According to ML-r²SCAN+rVV10, Sr₂SnSe₅ (space group No. 18) has a hole mass of 1.8 m_e. At the ML-r²SCAN+rVV10 level, KLi₆CaSc₂Cl₁₅ (space group No. 2) shows a hole mass of 5 m_e. According to ML-r²SCAN, AgTlPbO₃ (space group No. 11) has a hole mass of 1.9 m_e. At the ML-r²SCAN level, CsInPH (space group No. 186) shows a hole mass of 1.0 m_e. At the ML-r²SCAN level, BaCu(CO₃)₂ (space group No. 2) shows a hole mass of 4 m_e. According to ML-r²SCAN+rVV10, C11H14ClNOS (space group P21) has a hole mass of 9 m_e. At the ML-r²SCAN+rVV10 level, C₁₂H₁₇Br₃O₂ (space group No. 2) shows a hole mass of 9 m_e. According to ML-r²SCAN, Nd₁₂Sb₅As₁₅O₄₈ (space group No. 166) has a hole mass of 7 m_e.